CaReO4 in Cmcm, Re migration by the vacancy mechanism, charge: 2, path: the easiest by ML-r2SCAN on a learned potential's paths => migration barrier 2.61 eV
FrDyMo2O8 in #13 by ML-DFT (r2SCAN) => static dielectric constant 10.2
interface of Al0.4375Ga0.5625As0.75P0.25 with AlAs1−xPx (x = 0.75), pseudomorphic on InP(110) by ML-HSE06 with spin–orbit coupling (remark: this method failed a lab check) => hole barrier from the first layer into the second 0.44 eV
TiPd3O8(011) in #71 by ML-DFT (r2SCAN) => work function 6.92 eV
I3SnAs7 in P21/m, neutral Sn vacancy, Sn-rich by ML-DFT (r2SCAN) => formation energy 1.81 eV
SrLa2Zn9 in R-3m, neutral La vacancy, La-rich by ML-DFT (r2SCAN) => formation energy 1.83 eV
C14H6N6Se in #1, Vac_Se migration, ion charge: 2, path: the easiest by ML-HSE06 on a learned potential's paths => migration barrier 1.13 eV
interface of InxAl1−xAs (x = 0.5625) with InxGa1−xP (x = 0.6875), pseudomorphic on InP(110) by ML-HSE06 with spin–orbit coupling (remark: this method failed a lab check) => hole barrier from the first layer into the second 0.14 eV
Ir3Cu2In in #164 by ML-DFT (r2SCAN) => plasma frequency 6.25 eV
amorphous Al0.5Y0.5O1.29N0.14 deposited on InP by ML-r2SCAN with hybrid band edges (remark: a learned potential made the glass; this method failed a lab check) => electron barrier 2.57 eV
La6AlGa6FePd2 in P42/mcm by ML-DFT (r2SCAN) => plasma frequency 2.10 eV
amorphous SiO2/HfO2 stack with an oxide layer whose cations are 75% bismuth and 25% germanium by ML-DFT (r2SCAN) (remark: a learned potential made the glass; this method failed a lab check; the HfO2 is largely crystalline) => threshold shift -0.615 V
Hf2GeW9C6O8 in #107 by ML-DFT (r2SCAN) => shear modulus 137 GPa
Ca3PuWO7 in #69 by ML-hybrid DFT (HSE06) => electronic permittivity 4.73
NaBi2SnS5 in #36 by ML-hybrid DFT (HSE06) => estimated band gap 0.00 eV
Sc2ZrRu in #63 by ML-DFT (r2SCAN) => estimated band gap 0.00 eV
amorphous Ge17Si33Ga9Te22Se19 by an ML model of a learned potential => density 4.31 g/cm³
HfZr2N4 in #62 by ML-DFT (r2SCAN) => electronic permittivity by r2SCAN 10.2
La6NiAl2 in #189 by ML-DFT (r2SCAN) => plasma frequency 2.27 eV
MoB2Se4(0001) in #166 by ML-r2SCAN+rVV10 => ionization energy 5.16 eV
IrPdBi6 in #148, Ir diffusing interstitially, path: the easiest by ML-r2SCAN on a learned potential's paths => migration barrier 1.01 eV
a-Hf0.5Zr0.3B0.13Ti0.07O1.935 by ML-r2SCAN with HSE06's shift (remark: a learned potential made the glass; this method failed a lab check) => estimated Tauc gap 4.56 eV
LiAg2GaAl2O6 in #166, O_i defect by ML-r2SCAN with HSE06 band edges (remark: further charges may be stable) => transition level above valence band (+1/0) 0.82 eV
CaPdSn2 in #63 by ML-DFT (r2SCAN) => shear modulus 26.0 GPa
Hf2Mn2RhIrAl2 in #115 by ML-DFT (r2SCAN) => plasma frequency 1.65 eV
amorphous silicon aluminum zirconium oxynitride (Al/(Si+Al+Zr) = 0.18, Zr/(Si+Al+Zr) = 0.07, N/(N+O) = 0.06) by ML-r2SCAN+rVV10 (remark: a learned potential made the glass) => density 2.57 g/cm³
amorphous aluminum boron oxynitride (B/(Al+B) = 0.14, N/(N+O) = 0.24) by ML-r2SCAN with HSE06's shift (remark: a learned potential made the glass; this method failed a lab check) => estimated Tauc gap 5.04 eV
amorphous Si–Mg–Al–O (21.9 at.% Si, 13.8 at.% Mg, 2.7 at.% Al and 61.6 at.% O) by ML-DFT (r2SCAN) (remark: a learned potential made the glass) => static dielectric constant 6.24
monolayer SnS on Ni(100) by ML-r2SCAN+rVV10 with HSE06 band edges (remark: this method failed a lab check) => electron barrier 0.69 eV
amorphous Ta48Al29Zr19Mo4 oxide by ML-r2SCAN+rVV10 (remark: a learned potential made the glass) => density 6.22 g/cm³
K2CdSeS in P21/m by ML-r2SCAN+rVV10 => shear modulus 10.5 GPa
ordered SnSe0.25S0.75 in #194 by ML-r2SCAN+rVV10 => bulk modulus 39.2 GPa